At the ML-r2SCANh level, Li9O4 [P-31m] (remark: without LO-TO splitting) shows a highest-frequency Γ mode without LO–TO splitting of 698 cm⁻¹.
At the ML-r2SCAN+rVV10 level, NbAsTeSe$_{2}$ [P3, trigonal] (remark: without LO-TO splitting) shows a highest-frequency Γ mode without LO–TO splitting of 309 cm⁻¹.
According to ML-r2SCAN+rVV10, BeS$_{3}$ [P2$_{1}$2$_{1}$2, orthorhombic] (remark: without LO-TO splitting) has a highest-frequency Γ mode without LO–TO splitting of 686 cm⁻¹.
According to ML-r²SCAN, LuPtAgO$_{4}$ [Imma, orthorhombic] (remark: without LO-TO splitting) has a highest-frequency Γ mode without LO–TO splitting of 623 cm⁻¹.
At the ML-r2SCAN+rVV10 level, Mg$_{3}$BaGe$_{2}$Te$_{4}$Se$_{3}$ [I222, orthorhombic] (remark: without LO-TO splitting) shows a highest-frequency Γ mode without LO–TO splitting of 309 cm⁻¹.
At the ML-r²SCAN level, Pr$_{2}$NaHSe$_{2}$O$_{10}$ [P2$_{1}$/c, monoclinic] (remark: without LO-TO splitting) shows a highest-frequency Γ mode without LO–TO splitting of 3028 cm⁻¹.
According to ML-r2SCAN+rVV10, titanium tetrabromide (TiBr$_{4}$) [P2$_{1}$/c, monoclinic] (remark: without LO-TO splitting) has a highest-frequency Γ mode without LO–TO splitting of 386 cm⁻¹.
According to ML-r²SCAN, Na6CoSe4 [P63mc] (remark: without LO-TO splitting) has a highest-frequency Γ mode without LO–TO splitting of 237 cm⁻¹.